Surrogate-model predictions for possibly hypothetical materials:

ordered Ti₂Ge₀.₅Si₀.₅ in #124 was studied in ML-DFT-r2SCAN, where its elastic constant (C11) equals 273 GPa.
ScHfNi2Ga4 in Amm2 was studied in ML-DFT-r2SCAN, where its states at Fermi level equals 0.244 per eV per atom.
Within ML-DFT-r2SCAN, V_Mn× in MoMnPt₂ in #123 is found to have a change of the net moment by a vacancy of 4.300 μB.
CeFe₉Sb₄ in #140 was studied in ML-DFT-r2SCAN, where its resistivity times mean free path along worst axis equals 29.3 ×10⁻¹⁶ Ω m².